A fitted model's guesses for materials that may not exist:

At the ML-r2SCAN+U level, the Mg_Ti + Ti_Mg antisite pair in lanthanum magnesium titanate [R-3, no. 148] (charge: 0) shows a formation energy of a close antisite pair of 0.94 eV.
According to ML-r²SCAN, Mn2CuSn2 [P42/mmc, no. 131] has a rigidity modulus of 43.4 GPa.
According to ML-r2SCAN+rVV10 with HSE06 band edges, Pm-3m KTaO3(100) on Fm-3m Na2S(111) has an Ev(KTaO3) - Ev(Na2S) of -1.70 eV.
At the ML-HSE level, AgAs12N2Cs8Cl [Cm] shows an electronic part of the relative permittivity (εel) of 4.17.
According to ML-r2SCAN+U, RaCr(PO4)2 [C2/m, no. 12] has a heat of formation of -2.63 eV per atom.
According to ML-r²SCAN, LiTi7N8 [Pmmm, no. 47] has a heat of formation of -1.85 eV per atom.
At the ML-r²SCAN level, CsCa3Cd4P15 [P1, no. 1] shows a static k value of 13.9.
According to ML-r2SCAN+rVV10, KF(100)/Ba4Ta2O9(0001) (remark: this method failed a lab check) has a work of separation of 0.47 J/m2.
At the ML-r²SCAN level, Tb3Au4Si4 [Immm] shows a ρ(300 K) of 36.5 uOhm cm.
According to ML-r2SCAN+rVV10, In15Bi2Ru6Pt [P-62m] has a bulk modulus B of 97 GPa.
According to ML-r2SCAN with HSE06 band edges, an O-on-N substitution in ordered Ga0.25Al0.75N [Cm, no. 8] (optimal growth conditions for forming the defect) (remark: further charges may be stable) has a midgap formation energy of 0.46 eV.
At the ML-r²SCAN level, amorphous aluminum-tellurium-sulfur (42 at.% Al, 34 at.% Te and 24 at.% S) (remark: a learned potential made the glass) shows a static dielectric constant ε0 of 11.3.
According to ML-r²SCAN, Re3TcC2 (201) [P4/nbm, no. 125] has a ΔE_H* (r2SCAN) of -0.91 eV.
According to ML-r2SCAN+rVV10 with HSE06 band edges, a Mg(0001) contact to NaBr(110) (remark: this method failed a lab check) has an n-type Schottky barrier of 1.60 eV.
According to ML-r²SCAN, Tb9Er3Zn48Cr4Re12 (100) [I4mm, no. 107] has a surface energy per unit area of 1.54 J/m2.
According to ML-r2SCAN+U, Sr2Mn(BO3)2 [P321, no. 150] (at a temperature of 300 K) has an isotopically pure lattice thermal conductivity of 2.23 W/(m·K).